Surrogate-model predictions

ML-hybrid DFT (HSE06) run on monoclinic ZrO2 [P21/c], La on Zr's site next to S on O's site (remark: shallow levels aren't counted) finished: trap level E_t − E_v (3+/+) = 1.6 eV
estimated hybrid DFT (HSE06) run on monoclinic HfO2 [P21/c], Ti substituting for Hf next to the Cu interstitial (remark: shallow levels aren't counted) finished: trap level E_t − E_v (2+/+) = 2.39 eV
estimated hybrid DFT (HSE06) run on alpha-Al2O3, As substituting for Al next to La substituting for Al (remark: shallow levels aren't counted) finished: trap level E_t − E_v (2−/3−) = 7.8 eV
estimated hybrid DFT (HSE06) run on MgO [Fm-3m], Cl on O's site next to Hf on Mg's site finished: complex binding energy (isolated defects minus complex) for (Cl_{O}–Hf_{Mg})^{2+} from Cl_{O}^{+} + Hf_{Mg}^{+} = -0.44 eV
ML-estimated hybrid DFT (HSE06) run on CuAu-I ordered InGaAs2 [P-4m2], F on As's site next to O on As's site, an ordered alloy (remark: shallow levels aren't counted) finished: trap level E_t − E_v (3+/+) = 0.19 eV
surrogate hybrid DFT (HSE06) run on wurtzite AlN, S–vacancy pair moving on the N sublattice, q=0 finished: migration barrier = 5.19 eV
estimated hybrid DFT (HSE06) run on bixbyite Y2O3, Ag substituting for Y next to an O monovacancy finished: complex binding energy (isolated defects minus complex) for (Ag_{Y}–V_{O})^{3-} from Ag_{Y}^{2-} + V_{O}^{-} = 0.76 eV
estimated hybrid DFT (HSE06) run on BAs [F-43m], Ge migration by the interstitial mechanism, zinc-blende, charge -2 finished: migration barrier = 1.71 eV
ML-estimated hybrid DFT (HSE06) run on 4H-SiC [P63mc], Ag substituting for C next to Ga substituting for C finished: complex binding energy (isolated defects minus complex) for neutral defects = 1.27 eV
surrogate hybrid DFT (HSE06) run on α-quartz GeO2, B_{i} migration, q=+1 finished: migration barrier = 1.72 eV
ML-predicted hybrid DFT (HSE06) run on A-type La2O3, C substituting for O next to the Na interstitial finished: complex binding energy (isolated defects minus complex) for (C_{O}–Na_{i})^{0} from C_{O}^{-} + Na_{i}^{+} = 0.35 eV
surrogate hybrid DFT (HSE06) run on 2H-WS2 [P63/mmc], N on S's site next to interstitial Fe finished: complex binding energy (isolated defects minus complex) for (N_{S}–Fe_{i})^{+} from N_{S}^{-} + Fe_{i}^{2+} = 1.63 eV
ML-predicted DFT (r2SCAN) run on orthorhombic Si2N2O, Ru_{i} migration, q=+1 finished: migration barrier = 0.79 eV
surrogate hybrid DFT (HSE06) run on tetragonal SrTiO3 [I4/mcm], Fe on Sr's site next to interstitial Na (remark: shallow levels aren't counted) finished: trap depth E_c − E_t (+/0) = 0.49 eV
ML-hybrid DFT (HSE06) run on wurtzite ZnO [P63mc], Al substituting for Zn next to the Mn interstitial finished: complex binding energy (isolated defects minus complex) for (Al_{Zn}–Mn_{i})^{4+} from Al_{Zn}^{+} + Mn_{i}^{3+} = -1.52 eV
ML-predicted hybrid DFT (HSE06) run on HfSiO4 [I41/amd], Ag on Si's site next to Ba on Si's site finished: complex binding energy (isolated defects minus complex) for (Ag_{Si}–Ba_{Si})^{4-} from Ag_{Si}^{2-} + Ba_{Si}^{2-} = -0.32 eV
ML-hybrid DFT (HSE06) run on zinc-blende GaAs [F-43m], Ge substituting for Ga next to Sn substituting for Ga finished: complex binding energy (isolated defects minus complex) for (Ge_{Ga}–Sn_{Ga})^{2+} from Ge_{Ga}^{+} + Sn_{Ga}^{+} = -0.28 eV
ML-hybrid DFT (HSE06) run on beta-Si3N4 [P63/m], Ga on Si's site next to Zr on Si's site finished: complex binding energy (isolated defects minus complex) for (Ga_{Si}–Zr_{Si})^{-} from Ga_{Si}^{-} + Zr_{Si}^{0} = -0.03 eV
ML-hybrid DFT (HSE06) run on HfZrO4 [Pc], Ba on Hf's site next to La on Hf's site, an ordered alloy (remark: shallow levels aren't counted) finished: trap level E_t − E_v (2+/+) = 0.55 eV
ML-hybrid DFT (HSE06) run on Cu2O [Pn-3m], F on O's site next to Ta on Cu's site finished: complex binding energy (isolated defects minus complex) for E_F at the CBM = 0.58 eV
ML-estimated hybrid DFT (HSE06) run on hexagonal BN, Co interstitial next to the Co interstitial finished: complex binding energy (isolated defects minus complex) for (Co_{i}–Co_{i})^{2+} from Co_{i}^{+} + Co_{i}^{+} = -0.91 eV
surrogate hybrid DFT (HSE06) run on InGaZnO4 (indium gallium zinc oxide) [P2/m], Be substituting for In next to Sc substituting for Zn, long-range-ordered alloy finished: complex binding energy (isolated defects minus complex) for neutral defects = 2.71 eV
ML-estimated hybrid DFT (HSE06) run on diamond (C), substitutional Y dopant next to the Be interstitial finished: complex binding energy (isolated defects minus complex) for neutral defects = 3.6 eV
ML-estimated hybrid DFT (HSE06) run on zinc-blende InP [F-43m], O substituting for P next to an In monovacancy (remark: shallow levels aren't counted) finished: trap level E_t − E_v (0/−) = 0.43 eV
ML-estimated DFT (r2SCAN) run on zinc-blende ZnS, Pt_{i} migration, q=+1 finished: migration barrier = 0.47 eV
ML-predicted hybrid DFT (HSE06) run on c-Si, substitutional Ag dopant next to the F interstitial finished: complex binding energy (isolated defects minus complex) for (Ag_{Si}–F_{i})^{+} from Ag_{Si}^{0} + F_{i}^{+} = 0.76 eV
ML-estimated hybrid DFT (HSE06) run on rutile SnO2, Mg substituting for Sn next to Mo substituting for Sn finished: complex binding energy (isolated defects minus complex) for (Mg_{Sn}–Mo_{Sn})^{2+} from Mg_{Sn}^{0} + Mo_{Sn}^{2+} = 0.62 eV
ML-predicted hybrid DFT (HSE06) run on cubic In2O3, Ca substituting for In next to K substituting for In finished: complex binding energy (isolated defects minus complex) for (Ca_{In}–K_{In})^{0} from Ca_{In}^{0} + K_{In}^{0} = 1.2 eV
ML-estimated hybrid DFT (HSE06) run on wurtzite BeO, As–vacancy pair moving on the O sublattice, q=-1 finished: migration barrier = 5.05 eV
ML-hybrid DFT (HSE06) run on Ge-I, Li interstitial next to the Ni interstitial finished: complex binding energy (isolated defects minus complex) for neutral defects = 0.11 eV
ML-predicted hybrid DFT (HSE06) run on beta-Ga2O3 [C2/m], Mn substituting for Ga next to interstitial Ga finished: complex binding energy (isolated defects minus complex) for (Mn_{Ga}–Ga_{i})^{3+} from Mn_{Ga}^{0} + Ga_{i}^{3+} = 0.74 eV
ML-hybrid DFT (HSE06) run on tetragonal SnO, interstitial vanadium diffusion, q=+2 finished: migration barrier = 0.98 eV